These calculated values have been blurred a little, so none is exact

compound	space group	case	method	remark	result
monoclinic HfO2	P21/c	Li interstitial paired with Al at a site normally held by Hf at nearest-neighbour distance	approximate HSE06	some electrons of Al_Hf–Li_i(-1) may be the host's own; some electrons of Li_i(-1) may be the host's own	binding energy (Fermi level at the conduction band's bottom) 0.54 eV
monoclinic ZrO2	-	Ca on Zr's site next to a vacancy of O	approximate HSE06	-	binding energy (positive if they attract) (Ca_Zr(-2) + v_O(0) → Ca_Zr–v_O(-2)) -0.21 eV
rhombohedral perovskite LaAlO3	-	N occupying one O site and Sr at a site normally held by La on neighbouring sites	approximate HSE06	the host may rearrange around N_O–Sr_La(+1); the host may rearrange around N_O(+2)	association energy for N_O(+2) + Sr_La(-1) → N_O–Sr_La(+1) 0.34 eV
silicon	-	extra H atom between lattice sites in the first coordination shell of Au substituting for Si	approximate HSE06	-	energy lowering upon pairing, Au_Si(0) + H_i(-1) → Au_Si–H_i(-1) 1.75 eV
4H-SiC	-	1NN complex of Cl occupying one C site with B occupying one C site	approximate HSE06	-	binding energy of the -1 complex 0.48 eV
InGaZnO4	P2/m	vacancy of Zn next to interstitial H, an ordered alloy	approximate HSE06	-	binding energy evaluated at mid-gap 1.93 eV
BN	F-43m	C_B-O_N complex	approximate HSE06	-	complex binding energy for total charge +2 -1.71 eV
beta-Ga2O3	C2/m	complex of Cl on the O site and a H atom at an interstitial site	approximate HSE06	-	binding energy (positive if they attract) (Fermi level at the conduction band's bottom) -0.51 eV